# Properties predicted by machine learning for real and hypothetical materials (not first-principles results)

According to ML-r²SCAN, orthorhombic MgAl3GeN5 (space group Pmn2_1, orthorhombic) (temperature: 300) has a mean lattice thermal conductivity with one isotope of each element at 300 K by the Boltzmann equation in r2SCAN of 105 W/(m K).
According to ML-r²SCAN, NASICON-type magnesium titanium phosphate (at 300 K) has an isotopically pure lattice thermal conductivity of 2.45 W/(m K).